Crystal  Symmetry  Functional  Predicted band gap [eV]
Mn3SiP7  P2_1  ML-HSE06  1.02